Output of a DFT surrogate for known or invented materials (not simulated directly).

Calculations on ZnMn₂O₄ [Cm] with ML-r2SCAN+U yield a m_h* of 2.34 mₑ. Calculations on CsRbPdH₂ [R3m] with ML-r2SCAN+rVV10 yield a m_h* of 5.2 mₑ. Calculations on Al₂₄SnGe₄TcO₄₈ [Cm] with ML-DFT-r2SCAN yield a m_h* of 26.3 mₑ. Calculations on Ba₃Y₃Sc₅H₂O₁₇ [P1] with ML-DFT-r2SCAN yield a m_h* of 4.4 mₑ.